Machine-learning estimates for possibly hypothetical materials (not calculations)

ML-DFT-r2SCAN gives Au2AgSr2 (P4/mbm) an elastic stiffness constant C33 of 69 GPa.
ML-DFT-r2SCAN predicts that InGa8Al2 (Ia-3) has an imaginary part of the interband dielectric function at 1 eV of 101.